ML estimates (not calculations).

- VMnCs₂O₄ (Fddd), cesium vacancy diffusion, ion charge: 1, path: the easiest: ML-HSE06 on a learned potential's paths diffusion energy barrier 0.56 eV
- LaMoSbO6 (P21/c), O migration by the vacancy mechanism, charge: -2, path: the easiest: ML-r2SCAN on a learned potential's paths diffusion energy barrier 0.68 eV
- AlGa₄Ca (P6/mmm), Caᵢ diffusion, path: the easiest: ML-r2SCAN on a learned potential's paths diffusion energy barrier 0.56 eV
- Sn₆Mn₆Er (P6/mmm), Snᵢ diffusion, path: the easiest: ML-r2SCAN on a learned potential's paths diffusion energy barrier 0.50 eV
- PtS₂ (P-3m1), sulfur vacancy diffusion, path: the easiest: ML-r2SCAN+rVV10 on a learned potential's paths diffusion energy barrier 2.01 eV
- AuAgSe (Cmcm), selenium vacancy diffusion, ion charge: -2, path: the easiest: ML-r2SCAN+rVV10 on a learned potential's paths diffusion energy barrier 0.80 eV
- WVSr₂O₆ (C2/m), oxygen vacancy diffusion, ion charge: -2, path: the easiest: ML-r2SCAN on a learned potential's paths diffusion energy barrier 1.42 eV
- Sm6WO12 (R-3), Sm migration by the vacancy mechanism, charge: 3, path: the easiest: ML-HSE06 on a learned potential's paths diffusion energy barrier 2.56 eV
- K4Sc2Cu2AsP3 (P-4m2), Cu migration by the interstitial mechanism, charge: 3, path: the easiest: ML-r2SCAN+rVV10 on a learned potential's paths diffusion energy barrier 0.41 eV
- W₂NaSbO₈ (P-1), antimony vacancy diffusion, ion charge: 2, path: the easiest: ML-r2SCAN on a learned potential's paths diffusion energy barrier 1.60 eV
- Sn₃Mg₂Se₈ (P2₁3), Mgᵢ diffusion, ion charge: 2, path: the easiest: ML-r2SCAN on a learned potential's paths diffusion energy barrier 0.93 eV
- CaBeTe2 (Pmc21), Ca migration by the interstitial mechanism, charge: 2, path: the easiest: ML-r2SCAN+rVV10 on a learned potential's paths diffusion energy barrier 0.49 eV